Machine-learning estimates, not calculations

Task: estimate the estimated r2SCAN+rVV10 result for hexagonal LiPd(10-11)/hexagonal La(0001).
Answer: ideal work of separation (W_sep) 2.1 J/m^2

Task: estimate the estimated r2SCAN+rVV10 result for rutile RuO2(110)/sodalite-type Ca4Al6O13(100) (remark: this method failed a lab check: work of separation).
Answer: ideal work of separation (W_sep) 1 J/m^2

Task: estimate the estimated r2SCAN+rVV10 result for Pm-3m ScPt(110) on Pm-3m MgAu(110).
Answer: ideal work of separation (W_sep) 2.4 J/m^2

Task: estimate the estimated r2SCAN+rVV10 result for Pm-3m ThRh3(111) on R-3 CaPdF6(01-12) (remark: this method failed a lab check: work of separation).
Answer: ideal work of separation (W_sep) 3.7 J/m^2